a-Mo64Ni36 (at.%, 2.389 g/cc); ML-r2SCAN with HSE06's shift (remark: a learned potential made the glass; this method failed a lab check); n (λ = 633 nm): 2.627
amorphous Ti62La30Mg8 oxynitride with 74% N; ML-r2SCAN with HSE06's shift (remark: a learned potential made the glass; this method failed a lab check); n (λ = 633 nm): 2.638
non-crystalline (BaO)0.536(La2O3)0.19(SiO2)0.274; ML-r2SCAN with HSE06's shift (remark: a learned potential made the glass; this method failed a lab check); n (λ = 633 nm): 1.880
non-crystalline (ZnO)0.66(SiO2)0.29(GeO2)0.05; ML-r2SCAN with HSE06's shift (remark: a learned potential made the glass; this method failed a lab check); n (λ = 633 nm): 1.778
amorphous Si70Y30 oxynitride with 65% N; ML-r2SCAN with HSE06's shift (remark: a learned potential made the glass; this method failed a lab check); n (λ = 633 nm): 2.013
non-crystalline (La2O3)0.389(SiO2)0.528(ZrO2)0.083; ML-r2SCAN with HSE06's shift (remark: a learned potential made the glass; this method failed a lab check); n (λ = 633 nm): 1.883
non-crystalline (Al2O3)0.654(B2O3)0.215(ZrO2)0.131; ML-r2SCAN with HSE06's shift (remark: a learned potential made the glass; this method failed a lab check); n (λ = 633 nm): 1.684
non-crystalline (ZnO)0.55(MgO)0.24(WO3)0.21; ML-r2SCAN with HSE06's shift (remark: a learned potential made the glass; this method failed a lab check); n (λ = 633 nm): 1.948
amorphous Si60B33Al7 oxynitride with 62% N; ML-r2SCAN with HSE06's shift (remark: a learned potential made the glass; this method failed a lab check); n (λ = 633 nm): 1.806
amorphous Sn69Al19Zn12 oxide; ML-r2SCAN with HSE06's shift (remark: a learned potential made the glass; this method failed a lab check); n (λ = 633 nm): 2.007
non-crystalline (B2O3)0.602(Lu2O3)0.25(PbO)0.148; ML-r2SCAN with HSE06's shift (remark: a learned potential made the glass; this method failed a lab check); n (λ = 633 nm): 1.753
amorphous Hf81Al11La4Zr4 oxide; ML-r2SCAN with HSE06's shift (remark: a learned potential made the glass; this method failed a lab check); n (λ = 633 nm): 2.060
Al$_{2}$O$_{3}$-SnO$_{2}$-ZnO-Ga$_{2}$O$_{3}$ glass (31.8 mol% ZnO, 24.8 mol% Al$_{2}$O$_{3}$ and 2.5 mol% Ga$_{2}$O$_{3}$, balance SnO$_{2}$); ML-r2SCAN with HSE06's shift (remark: a learned potential made the glass; this method failed a lab check); n (λ = 633 nm): 1.893
non-crystalline (SiO2)0.635(TiO2)0.307(Y2O3)0.058; ML-r2SCAN with HSE06's shift (remark: a learned potential made the glass; this method failed a lab check); n (λ = 633 nm): 1.743
amorphous Al33Ta32Y23Nb12 oxide; ML-r2SCAN with HSE06's shift (remark: a learned potential made the glass; this method failed a lab check); n (λ = 633 nm): 1.983
non-crystalline Al0.43Si0.38Zr0.1B0.09O1.468N0.181; ML-r2SCAN with HSE06's shift (remark: a learned potential made the glass; this method failed a lab check); n (λ = 633 nm): 1.692
amorphous In55Zn37Ge8 oxide; ML-r2SCAN with HSE06's shift (remark: a learned potential made the glass; this method failed a lab check); n (λ = 633 nm): 2.105
amorphous Mo60Zr40 oxide; ML-r2SCAN with HSE06's shift (remark: a learned potential made the glass; this method failed a lab check); n (λ = 633 nm): 2.009
non-crystalline (SiO2)0.363(ZnO)0.286(GeO2)0.253(In2O3)0.099; ML-r2SCAN with HSE06's shift (remark: a learned potential made the glass; this method failed a lab check); n (λ = 633 nm): 1.749
non-crystalline (SiO2)0.81(B2O3)0.131(La2O3)0.06; ML-r2SCAN with HSE06's shift (remark: a learned potential made the glass; this method failed a lab check); n (λ = 633 nm): 1.528
amorphous Ga80H20 at 2.140 g/cm³; ML-r2SCAN with HSE06's shift (remark: a learned potential made the glass; this method failed a lab check); n (λ = 633 nm): 3.21
non-crystalline (Ta2O5)0.25(WO3)0.4(GeO2)0.225(TiO2)0.125; ML-r2SCAN with HSE06's shift (remark: a learned potential made the glass; this method failed a lab check); n (λ = 633 nm): 1.960
amorphous N53P25B22 oxide; ML-r2SCAN with HSE06's shift (remark: a learned potential made the glass; this method failed a lab check); n (λ = 633 nm): 1.685
non-crystalline (SnO2)0.612(Ga2O3)0.25(ZnO)0.137; ML-r2SCAN with HSE06's shift (remark: a learned potential made the glass; this method failed a lab check); n (λ = 633 nm): 2.014
non-crystalline (SiO2)0.543(Nb2O5)0.156(ZrO2)0.301; ML-r2SCAN with HSE06's shift (remark: a learned potential made the glass; this method failed a lab check); n (λ = 633 nm): 1.823
amorphous Mo oxynitride with 10% N; ML-r2SCAN with HSE06's shift (remark: a learned potential made the glass; this method failed a lab check); n (λ = 633 nm): 2.074
non-crystalline (ZrO2)0.66(HfO2)0.3(BaO)0.04; ML-r2SCAN with HSE06's shift (remark: a learned potential made the glass; this method failed a lab check); n (λ = 633 nm): 2.141
non-crystalline (HfO2)0.611(Ta2O5)0.208(Al2O3)0.181; ML-r2SCAN with HSE06's shift (remark: a learned potential made the glass; this method failed a lab check); n (λ = 633 nm): 2.018
amorphous Hf61Zr32La7 oxide; ML-r2SCAN with HSE06's shift (remark: a learned potential made the glass; this method failed a lab check); n (λ = 633 nm): 2.121
amorphous Si57B22P14La7 oxide; ML-r2SCAN with HSE06's shift (remark: a learned potential made the glass; this method failed a lab check); n (λ = 633 nm): 1.510
non-crystalline (Y2O3)0.786(TiO2)0.214; ML-r2SCAN with HSE06's shift (remark: a learned potential made the glass; this method failed a lab check); n (λ = 633 nm): 2.022
amorphous Al40Si28Ti16Hf16 oxide; ML-r2SCAN with HSE06's shift (remark: a learned potential made the glass; this method failed a lab check); n (λ = 633 nm): 1.792